Surrogate-model predictions

When the Be_C-F_C complex in 4H-SiC is calculated with ML-HSE06 (remark: shallow levels aren't counted), the depth of the +2/+1 level below the CBM is 2.88 eV.
We ran ML-estimated HSE06 on the Be_Hf-N_i complex in polar orthorhombic HfO2 (remark: shallow levels aren't counted) and found that its depth of the -1/-2 level below the CBM is 2.73 eV.
We ran estimated HSE06 on a nearest-neighbor pair of an arsenic atom occupying a silicon site and an Ag_Si substitution in silicon (remark: shallow levels aren't counted) and found that its depth of the +1/0 level below the CBM is 0.82 eV.
We ran estimated HSE06 on a nearest-neighbor pair of P replacing an O atom and C at an O site in α-quartz SiO2 (remark: shallow levels aren't counted) and found that its energy of the +3/+2 transition below the conduction band bottom is 7.33 eV.
We ran estimated HSE06 on the Ag_Ge-O_i pair in germanium (remark: shallow levels aren't counted) and found that its energy of the 0/-1 transition below the conduction band bottom is 0.55 eV.
We ran ML-predicted HSE06 on the N_O-C_i complex in monoclinic ZrO2 (remark: shallow levels aren't counted) and found that its ε(+7/+3) measured down from the conduction band edge is 4.45 eV.
When Re on Mo's site next to interstitial Be in bulk 2H-MoS2 is calculated with ML-estimated HSE06 (remark: shallow levels aren't counted), the transition level below conduction band (+3/+2) is 1.28 eV.
When As on N's site next to Lu on Ga's site in wurtzite GaN is calculated with ML-estimated HSE06 (remark: shallow levels aren't counted), the charge transition level (+2/+1) below the conduction band minimum is 3.09 eV.
When Be on Ga's site next to interstitial Cl in zinc-blende GaSb (space group F-43m) is calculated with estimated HSE06 (remark: shallow levels aren't counted), the energy of the 0/-1 transition below the conduction band bottom is 0.1 eV.